Estimates, from a fitted model

For each compound: ML-estimated melting point [kelvins]; ML-estimated enthalpy of formation [eV/at.]
InCl3 (indium(III) chloride) = 681, -1.4